monoclinic Ba2BiTaO6(40-1) surface by ML-r²SCAN => ionization energy 5.18 eV
YAl3C3 (P6_3mc, hexagonal) by ML-r²SCAN => electronic contribution to the dielectric constant 9.9
Ba2LiMgAl5P6 (P-3, trigonal) by ML-HSE06 => electronic contribution to the dielectric constant 9.1
Cs2Tl2Se3 (C2/m, monoclinic) by ML-r2SCAN and r2SCAN+rVV10 => total (electronic + ionic) dielectric constant 12.8
Mg2Rh3Ge(0001) surface (P6_3/mmc, hexagonal) by ML-r²SCAN => surface energy σ 1.52 J/m²
amorphous Zr83Y14Al3 oxide by ML-r2SCAN+rVV10 (remark: a learned potential made the glass) => formation energy per atom (E_form) -3.69 eV/atom
Y2B3C2 (Cmmm), neutral C vacancy, C-rich by ML-r²SCAN => E_f 2.02 eV
film of Ca(111) on LiAlO2(100) (γ-LiAlO2 structure) by ML-r2SCAN+rVV10 (remark: this method failed a lab check) => work of separation W_sep 0.56 J/m²
Cs2V4O9 (I-42d, tetragonal) by ML-HSE06 => estimated energy gap 3.56 eV
TaPd2/GaAs(001) Schottky junction by ML-r2SCAN with HSE06 band edges (remark: this method failed a lab check) => n-SBH 0.63 eV
film of Ru(0001) on ZrO2-ended BaZrO3(001) (cubic perovskite structure) by ML-r2SCAN+rVV10 (remark: this method failed a lab check) => work of separation W_sep 1.43 J/m²
LaCu2/AlN(0001) Schottky junction by ML-r2SCAN with HSE06 band edges (remark: this method failed a lab check) => n-SBH 2.55 eV
Ba2PdIn2 (C2/m, monoclinic) by ML-r²SCAN => intraband plasma frequency 2.68 eV
MgSnSb2 (I-42d, tetragonal), V_Sb by ML-HSE06 (remark: further charges may be stable) => transition level ε(0/-1) measured from the VBM 0.41 eV
BaCuZn (C2/m, monoclinic) by ML-r²SCAN => compression modulus 28.8 GPa
amorphous Si0.5Al0.34Ta0.16O1.1N0.54 by ML-r²SCAN (remark: a learned potential made the glass) => formation energy per atom (ΔEf) -2.28 eV/atom
C6H6Cl2KNO3S (P2_1/c, monoclinic), V_S migration, ion charge: 1, path: the easiest by ML-HSE06 on a learned potential's paths => migration barrier 1.67 eV
P4/nmm CuMnAs(001) on Cmcm InI(111) by ML-r2SCAN+rVV10 with HSE06 band edges (remark: this method failed a lab check) => n-SBH 0.65 eV
SrBi2Al2O7 (P-1, triclinic) by ML-HSE06 => electronic contribution to the dielectric constant 3.43
PdAu2Na4 (R-3m) by ML-r²SCAN => intraband plasma frequency 4.27 eV
Cd2Sn3O8 (C2/m, monoclinic) by ML-r²SCAN => electron band mass 0.240 mₑ
Sc2PTe2 (R-3m, rhombohedral) by ML-r2SCAN+rVV10 => formation energy from the elements -1.30 eV/atom
AlFe2NiP2 (P-31m, trigonal) by ML-r²SCAN => room-temperature resistivity 43.3 micro-ohm cm
NaInSe2(10-14) (R-3m)/ScTaO4(110) (P2/c) heterostructure, coincidence cell 2 by ML-r2SCAN+rVV10 with HSE06 band edges => valence band step from the substrate to the film 2.40 eV
Ba3Mg8Zn3 (Immm, orthorhombic) by ML-r²SCAN => intraband plasma frequency 3.15 eV
film of Rh(001) on ZrO2(110) (polar orthorhombic hafnia structure) by ML-r2SCAN+rVV10 (remark: this method failed a lab check) => work of separation W_sep 1.96 J/m²
CuAl2/GaAs(001) Schottky junction by ML-r2SCAN with HSE06 band edges (remark: this method failed a lab check) => n-SBH 0.58 eV
amorphous TiO2-Ta2O5 (molar ratio 86.4:13.6) by ML-r2SCAN+rVV10 (remark: a learned potential made the glass) => formation energy per atom (E_form) -3.22 eV/atom
ZnMnGeO4(201) surface (Pnma, orthorhombic) by ML-r2SCAN+U+rVV10 => ionization energy 5.52 eV
Zr2ScMn3AlSi2 (R3) by ML-r²SCAN => compression modulus 102 GPa
BaHg8(001) surface (C2/m, monoclinic) by ML-PBEsol => work function φ 3.77 eV
Sc3CuSiS7(10-10) surface (P6_3, hexagonal), from the bulk band edges by ML-r²SCAN => ionization energy 5.87 eV